| formula | symmetry | system | method | remark | result |
|---|---|---|---|---|---|
| GaAs(100) with a Mg$_2$Cu overlayer | - | - | ML-r2SCAN with HSE06 band edges | this method failed a lab check | E$_c$ − E$_F$ at the interface 0.46 eV |
| monoclinic Mg$_8$Ga$_2$Si | C2/m, no. 12 | - | ML-r2SCAN | - | bulk modulus B$_0$ 47.6 GPa |
| tetragonal Mg$_2$AuO$_3$F(101) surface | P4/nmm, no. 129 | from the bulk band edges | ML-HSE06 | - | ionization energy 7.13 eV |
| tetragonal Nb$_2$ZnP$_3$(001) surface | P$\bar{4}$m2, no. 115 | - | ML-RPBE | - | RPBE adsorption energy of H -0.27 eV |
| orthorhombic BPS$_4$(010) surface | I222, no. 23 | from the bulk band edges | ML-r2SCAN+rVV10 | - | ionization energy 6.13 eV |
| rhombohedral LaCoO$_3$ | - | - | ML-r2SCAN | without LO-TO splitting | highest phonon wavenumber at q = 0 (without LO–TO splitting) 669 cm^-1 |
| cubic PbS$_2$ | Pa$\bar{3}$, no. 205 | - | ML-r2SCAN | - | hole effective mass 0.297 m_e |
| RaNb2O6 | Pbam | (010) surface | ML-r2SCAN+rVV10 | - | ionization energy 5.83 eV |
| orthorhombic Rb$_9$Eu$_3$Ti$_2$Ga$_6$S$_{18}$O$_4$ | Pnnm, no. 58 | - | ML-r2SCAN | - | conduction-band effective mass 16.4 m_e |
| triclinic Sb$_2$F$_{13}$ | P$\bar{1}$, no. 2 | - | ML-r2SCAN+rVV10 | - | heat of formation -2.02 eV/atom |
| rhombohedral Mg$_2$ReGa$_3$(20$\bar{2}$5) surface | R$\bar{3}$m, no. 166 | - | ML-r2SCAN+rVV10 | - | WF 4.00 eV |
| P-4m2 AlGaAs2(100) [zincblende (110)] on Pbam Bi2Al4O9(010) | - | - | ML-r2SCAN+rVV10 | this method failed a lab check | work of separation W$_{sep}$ 0.78 J/m^2 |